Neural-network predictions for materials that may not exist (not calculations).

crystal	space group	functional	result
orthorhombic CsK2(NH2)3	Cmcm	ML-HSE06	clamped-ion dielectric permittivity ε(∞) 2.63
orthorhombic Cs2BaCeTl2F12	Pmmm	ML-HSE06	clamped-ion dielectric permittivity ε(∞) 2.50
trigonal Te3Se	P3_121	ML-HSE06	clamped-ion dielectric permittivity ε(∞) 22.6
rhombohedral CaHg2TeO6	R-3	ML-r²SCAN	ion-clamped dielectric constant (r²SCAN) 4.53
LuMoO4	P21/c	ML-r²SCANh	clamped-ion dielectric permittivity ε(∞) 5.39
trigonal mercuric iodate	P3	ML-HSE06	clamped-ion dielectric permittivity ε(∞) 4.06
monoclinic Ca6V4Ni3P2O24	P2_1/c	ML-r²SCAN	ion-clamped dielectric constant (r²SCAN) 3.87
monoclinic Ba2MnGeC2O10	P2_1/c	ML-HSE06	clamped-ion dielectric permittivity ε(∞) 2.96
SrMg2Ti3B2Pb2O14	C2/c	ML-r²SCAN	clamped-ion dielectric permittivity ε(∞) 4.80
rhombohedral Gd3LaO6	R-3	ML-GGA-PBEsol	clamped-ion dielectric permittivity ε(∞) 4.40
triclinic Na10Zn2TeSeO4	P-1	ML-r²SCAN and HSE06	clamped-ion dielectric permittivity ε(∞) 3.66
orthorhombic Ca3TmHg6P11	Pmn2_1	ML-r²SCAN and r²SCAN+rVV10	clamped-ion dielectric permittivity ε(∞) 12.1
monoclinic BaLaSb2Te6	P2_1/c	ML-r²SCAN+rVV10 and HSE06	clamped-ion dielectric permittivity ε(∞) 14.4
Cd4SeS3	I-42m	ML-r²SCAN	ion-clamped dielectric constant (r²SCAN) 5.74
orthorhombic Rb5CrWF14	Cmme	ML-r²SCAN+U+rVV10 and HSE06	clamped-ion dielectric permittivity ε(∞) 2.10
tetragonal CaZn2MnF8	I-4	ML-HSE06	clamped-ion dielectric permittivity ε(∞) 2.30
orthorhombic cesium magnesium phosphate	Pnma	ML-r²SCAN	ion-clamped dielectric constant (r²SCAN) 2.40
monoclinic nickel molybdate	P2/c	ML-HSE06	clamped-ion dielectric permittivity ε(∞) 5.44
monoclinic Ni3Mo2O8(SeO3)	C2/m	ML-HSE06	clamped-ion dielectric permittivity ε(∞) 4.17
rhombohedral Pb3Sc4O12	R-3m	ML-HSE06	clamped-ion dielectric permittivity ε(∞) 4.90
monoclinic Si3TeO8	P2/c	ML-HSE06	clamped-ion dielectric permittivity ε(∞) 2.88
hexagonal Al3GaBi3N31	P6_3mc	ML-r²SCAN	clamped-ion dielectric permittivity ε(∞) 3.83
CO	Pca21	ML-r²SCAN and r²SCAN+rVV10	clamped-ion dielectric permittivity ε(∞) 2.52
La8Cu7O19	C2/c	ML-r²SCANh	clamped-ion dielectric permittivity ε(∞) 5.29
Li3Zn2CdAs3O12	P-1	ML-HSE06	clamped-ion dielectric permittivity ε(∞) 3.02
monoclinic LiMg3InAs2Se2	P2/m	ML-r²SCAN	ion-clamped dielectric constant (r²SCAN) 7.14
CsRb2BO3	Pmmn	ML-r²SCAN	ion-clamped dielectric constant (r²SCAN) 2.68
LiLaSi2O7	P21	ML-HSE06	clamped-ion dielectric permittivity ε(∞) 2.69
triclinic Mn2ZnSn2Bi3O12	P1	ML-HSE06	clamped-ion dielectric permittivity ε(∞) 5.24
rhombohedral Mo2WS6O18	R3m	ML-HSE06, on the structure from r²SCAN+rVV10	optical dielectric constant ε∞ calculated with HSE06 3.40
orthorhombic SrCa2Po3	Immm	ML-r²SCAN and r²SCAN+rVV10	clamped-ion dielectric permittivity ε(∞) 6.56
rhombohedral HgCd2O3	R-3m	ML-r²SCAN	ion-clamped dielectric constant (r²SCAN) 5.74